Machine-learning estimates, not calculations

Compound	Method	Remark	Work of separation [J/m²]
hexagonal Pd2Si(0001) on GaSe(0001) [P63/mmc]	ML-predicted r2SCAN+rVV10	this method failed a lab check: work of separation	0.9